{"compound": "orthorhombic Al8Ga2Ni3", "space_group": "Cmmm, No. 65", "method": "ML-r²SCAN", "formation energy [eV per atom]": -0.38}